Predictions of a model fitted to DFT for materials that may not exist (not first-principles results):

Formula	Symmetry	Method	Remark	Estimated E_gap [eV]
Mg6In5Bi	Cmmm	ML-HSE	-	0.0
Sr3CaNb4O12	P2/m	ML-HSE	-	0.0
Sr3Ta2Mn3Ir3Pd6Au8	P-6m2	ML-HSE	-	0.0
LiTaF6	Ia-3	ML-HSE	-	8.6
BaLaTe2	R-3m	ML-HSE	-	0.0
CaZnIn4Sn2As8	C2/m	ML-HSE06+D3	-	0.4
NaMoS4	P1	ML-HSE	-	1.9
Ho16Si8Se3S9O28	P-6m2	ML-HSE	4f levels left out	3.1
Ge4C6O7F18	P1	ML-HSE	-	6.5
Tl2Hg3Te6	C2/c	ML-HSE	-	1.0
Cs2ZnI2Br2	Ama2	ML-HSE	-	4.7
CaCu6Ge2	P4/mmm	ML-HSE	-	0.0
CaZrO3	Cmcm	ML-GW (G0W0 from r2SCAN)	-	5.7
La4Te5S	Pmm2	ML-HSE	-	0.5
Ca5Sb2S2	R-3m	ML-HSE	-	1.2
Na2GdAlO4	I-42m	ML-HSE	-	5.4